Ti3Zn3Ga2Au4 [P-62m] by ML-r2SCAN → interband ε2 at 5 eV 9.6
Mg1 Ni4 Zr1 [F-43m, no. 216] by ML-r2SCAN → interband ε2 at 5 eV 7.98
As1 Ba1 P1 Pd2 [I4/mmm, no. 139] by ML-r2SCAN → interband ε2 at 5 eV 6.63
Ag3 Al3 Pt1 Si2 [Cmcm, no. 63] by ML-r2SCAN → interband ε2 at 5 eV 6.15
Au4 Zn1 [I4/m, no. 87] by ML-r2SCAN → interband ε2 at 5 eV 4.45
Au1 Co5 P2 [P-3m1, no. 164] by ML-r2SCAN → interband ε2 at 5 eV 8.24
Ge3 S9 Se3 Si1 Y8 [Pmma, no. 51] by ML-r²SCAN+rVV10 → interband ε2 at 5 eV 8.31
Li3 N1 Pt1 [Pm-3m, no. 221] by ML-r2SCAN → interband ε2 at 5 eV 3.06
Ag14 Au6 Ge3 La3 Se12 [I-42m, no. 121] by ML-r²SCAN+rVV10 → interband ε2 at 5 eV 7.46
Ag1 Cu1 Rh1 Sn7 Ti14 Zr7 [P1, no. 1] by ML-r2SCAN → interband ε2 at 5 eV 9.1
B1 Fe3 Ge2 Nb2 Ni4 [R-3m, no. 166] by ML-r2SCAN → interband ε2 at 5 eV 9.8
C1 Dy2 Ir6 [Fm-3m, no. 225] by ML-r2SCAN → interband ε2 at 5 eV 11.9
Co27 Mn18 V5 Zn10 [Cm, no. 8] by ML-r2SCAN → interband ε2 at 5 eV 7.07
Ni1 Sr4 [Pm-3m, no. 221] by ML-r2SCAN → interband ε2 at 5 eV 1.32
Ba3Ni4P4 [Immm] by ML-r2SCAN → interband ε2 at 5 eV 6.49
Ca2ScPt2 [P4/mbm] by ML-r2SCAN → interband ε2 at 5 eV 6.25